## BBaGaIr₂ [I4mm]
ML-r2SCAN results
reflectance at 633 nm: 41 %

## Ba₂Cu₃GaPt₄ [P-4m2]
ML-r2SCAN results
reflectance at 633 nm: 53 %

## Hf₄NbZn₃ [P4/mmm]
ML-r2SCAN results
reflectance at 633 nm: 52 %

## ordered ZnSb₀.₈As₀.₂ [I4/mmm]
ML-r²SCAN+rVV10 results
reflectance at 633 nm: 51 %

## Tl2CdAg9W36 [Pnnm]
ML-r2SCAN results
reflectance at 633 nm: 56 %

## In₈LaMoPr₇Sc₇ [P4mm]
ML-r2SCAN results
reflectance at 633 nm: 55 %

## Hg₂RhTi₃ [P4/mmm]
ML-r2SCAN results
reflectance at 633 nm: 53 %

## Cd₂Hf₉Sb₁₂Ti [P3m1]
ML-r2SCAN results
reflectance at 633 nm: 46 %

## Ag4Au3Ga [Immm]
ML-r2SCAN results
reflectance at 633 nm: 85 %

## CZnZr₂ [R-3m]
ML-r2SCAN results
reflectance at 633 nm: 46 %

## Ni₅Pt₄Ru [Cmmm]
ML-r2SCAN results
reflectance at 633 nm: 73 %

## CoPt₂Zn [R-3m]
ML-r2SCAN results
reflectance at 633 nm: 63 %